Surrogate-model predictions

* 4H-SiC (P63mc), B on Si's site next to Ni on Si's site: estimated HSE (remark: shallow levels aren't counted) (2-/-) defect level below the bottom of the conduction band 1.63 eV
* GaAs, S substitutional on As paired with a Fe substitutional on Ga: ML-HSE (remark: shallow levels aren't counted) (0/+) defect level above the top of the valence band 0.04 eV
* C (#227), interstitial Cl atom paired with substitutional Al: estimated HSE E_bind for neutral defects (positive = bound) 4.13 eV
* bixbyite Sc₂O₃, Sc antisite on the O site paired with a Ca substitutional on Sc: ML-predicted HSE (remark: shallow levels aren't counted) (2-/-) defect level above the top of the valence band 4.79 eV